Estimates from a network trained on simulations for possibly hypothetical materials (not first-principles results):

- P4/mmm MnPt(110) on Fm-3m Ir(111): ML-r2SCAN+rVV10 (remark: this method failed a lab check) work of separation 4.6 J/m²
- BaZrO3/Sr0.5Pb0.5Zr0.75Sn0.25O3 on LaInO3(001): an ML model of a dielectric-dependent hybrid + spin-orbit coupling (remark: this method failed a lab check) hole barrier from the first layer into the second -1.1 eV